Surrogate-model predictions for materials that may not exist:

Pb₅ZrSi₄O₁₅ (Cmm2), S replacing Si
functional: ML-HSE06
remark: further charges may be stable
(0/+1) CTL above the VBM: 1.71 eV